Surrogate-model predictions

P4_2/mnm SnO2(101)/Ibam SiSe2(100); surrogate r2SCAN+rVV10; interface separation energy 0.3 J m-2